# ML estimates for materials that may not exist

amorphous Sb7Se59Te34 / ML-r2SCAN+rVV10 (remark: a learned potential made the glass) / mass per unit volume 5.05 g/cm³
amorphous Ti47Ge30Zr23 oxide / ML-r2SCAN+rVV10 (remark: a learned potential made the glass) / mass per unit volume 4.35 g/cm³